Surrogate-model predictions

estimated r2SCAN+rVV10 predicts that TiN(100) [Fm-3m] deposited on ZnCl2(100) [Pna2_1] (remark: this method failed a lab check: work of separation) has a work of separation of 0.8 J/m².